# Values estimated by a neural network for materials that may not exist (not first-principles results)

formula, space group, system, theory, remark, ionization potential [eV]
Ba₂Si₃O₈(001) surface, P2₁, from the bulk band edges, ML-r2SCAN, -, 5.57
Ba₂Cu₄USe₆(102̄) surface, P2₁/c, from the bulk band edges, ML-r2SCAN, -, 4.15
Cd4TeSe3, R3m, "(11-20) surface, from the bulk band edges", ML-HSE06, -, 5.62
LiSbF₆(101̄1) surface, R3̄, from the bulk band edges, ML-HSE06, -, 12.06
Cd₂Ge₃O₈(100) surface, P4₃32, from the bulk band edges, ML-HSE06, -, 7.99
Ba₂CoNpO₆(110) surface, C2/m, from the bulk band edges, ML-HSE06, -, 4.66
MnZn₂Ga₆Se₁₂(100) surface, P1̄, from the bulk band edges, ML-HSE06, -, 6.57
TlBiOSe(110) surface, P4/nmm, from the bulk band edges, ML-r²SCAN+rVV10, -, 4.44
Cs2NaPu3O12, R-3m, "(02-21) surface, from the bulk band edges", ML-r²SCAN+U, -, 6.12
InGa₂AlSb₄(001) surface, P4̄2m, from the bulk band edges, ML-HSE06, -, 4.63
MnVO4, Pnma, "(010) surface, from the bulk band edges", ML-r²SCAN+U, -, 7.41
CuMn(CO₃)₂(100) surface, C2/m, from the bulk band edges, ML-r²SCAN+U, -, 6.69
Li₂Fe₂O₃(103̄) surface, C2, from the bulk band edges, ML-r2SCAN, -, 3.14
LiSr2PuO6, P21/c, "(010) surface, from the bulk band edges", ML-r2SCAN, -, 6.54
pyrochlore Er₂Hf₂O₇(311) surface, -, from the bulk band edges, ML-HSE06, 4f levels left out, 6.06
three-layer Aurivillius La₂Bi₂Ti₃O₁₂(114) surface, -, from the bulk band edges, ML-HSE06, -, 6.74
KGeAs(101̄0) surface, P6₃mc, from the bulk band edges, ML-r2SCAN, -, 2.60
Hg₄SiO₄(010) surface, Pc, from the bulk band edges, ML-r²SCAN+rVV10, -, 6.23
GaNiMo₃RuF₁₈(112̄2) surface, P312, from the bulk band edges, ML-HSE06, -, 7.61
Ca3Al2O6, I4/mmm, "(101) surface, from the bulk band edges", ML-HSE06, -, 5.50
CdSiAsN(011) surface, I2₁2₁2₁, from the bulk band edges, ML-r2SCAN, -, 4.54
Li2AgNbS4, Pmn21, "(010) surface, from the bulk band edges", ML-HSE06, -, 6.70
Ge₂Si₃Se₅(100) surface, P1̄, from the bulk band edges, ML-r2SCAN, -, 5.16
LaPrY2Cr2N8, P21/c, "(110) surface, from the bulk band edges", ML-r2SCAN, 4f levels left out, 4.61